Sr0.5Pb0.5TiO3/SrHfO3 interface, coherently strained to (001)-oriented PbHf0.25Ti0.75O3 / an ML model of a dielectric-dependent hybrid+SOC (remark: this method failed a lab check) / valence band offset E_v(Sr0.5Pb0.5TiO3) − E_v(SrHfO3) 1.44 eV
KZnF3 (110) covered by Mo2N (001) / ML-r2SCAN+rVV10 (remark: this method failed a lab check) / W_sep 1.17 J/m2
hexagonal Mo3SiC2 [P63/mmc], (10-10) surface plane / ML-DFT-r2SCAN / electron work function 4.43 eV
Ta2GeTe4 bilayer / ML-r2SCAN+rVV10 (remark: this method failed a lab check) / work of separation W_sep 0.338 J/m2
amorphous WAlInOx (W:Al:In = 63:20:17) / ML-r2SCAN+rVV10 (remark: a learned potential made the glass) / mass per unit volume 5.39 g/cm^3
amorphous Si–S (31 at.% Si and 69 at.% S) / ML-r2SCAN with HSE06's shift (remark: a learned potential made the glass; this method failed a lab check) / estimated optical band gap (Tauc) 3.49 eV
orthorhombic Na2SeS4 [Fddd], at a temperature of 300 K / ML-DFT-r2SCAN / monoisotopic lattice thermal conductivity 0.70 W/(m·K)
monoclinic Ag2MoO(P2O7) [P21/c] / ML-DFT-HSE06 / clamped-ion dielectric permittivity ε(∞) 3.47